monoclinic CrSc2Rb3S6 (C2/m, No. 12) by ML-r2SCAN meta-GGA → hole mass (along c) 6.2 m_e